Estimates, from a fitted model

ML-estimated hardness [GPa]:
Sr0.75Ba1.25CaP2 (#14): 2.69
EuFe2Si2: 7.1
NdNi3B: 6.2
TbFeB4: 19.6
VB3S3O8: 5.5
YAgGe: 3.95
Sr2LaTaO6: 6.8
Ca3Fe2CuSn3: 3.82
ErB4Ir: 19.0
PrHo2TaO7: 8.9
Pr2BIr2Pd4: 5.3
Sm2Al6As4Pt: 5.1
Ni19Pt12: 1.69
Ba0.98Zr0.02B6: 29.5
F0.5Cu0.5: 1.28
Rb3ZnO3: 1.73